According to ML-r2SCAN meta-GGA, a dilute Pd solute in Cr (space group Im-3m) has a solution energy E_sol (elemental solute reference) of 0.51 eV.
According to ML-r2SCAN+rVV10, SrP2S6 (space group #15) has an electron effective mass of 1.56 mₑ.
According to ML-r2SCAN with HSE06 band edges, the point defect Nb_Zr in bismuth zirconium oxide (Bi2Zr2O7) (space group #71) (remark: further charges may be stable) has an E(+/0) - E_VBM of 2.86 eV.
At the ML model of a dielectric-dependent hybrid + SOC level, the YAl0.5Sc0.5O3/NaTaO3 heterojunction, pseudomorphic on SrGeO3(001) (remark: this method failed a lab check) shows a valence band offset of the first layer with respect to the second layer of 0.26 eV.
At the ML-r2SCAN+rVV10 with HSE06 band edges level, the point defect H_i in Ge4Se9 (space group #29) (in the growth regime where the defect forms most readily) (remark: further charges may be stable) shows a defect formation energy at mid-gap of 1.46 eV.
At the ML-r2SCAN meta-GGA level, a dilute Mo impurity in Ir (space group #225) shows a solution energy E_sol (elemental solute reference) of -1.18 eV.
At the ML-r2SCAN+rVV10 level, ML HfS2 in contact with RuAl(110) shows an unrelaxed work of adhesion of 1.61 J m-2.
At the ML-r2SCAN meta-GGA level, MnAs14Co (space group #65) shows a B_0 of 65 GPa.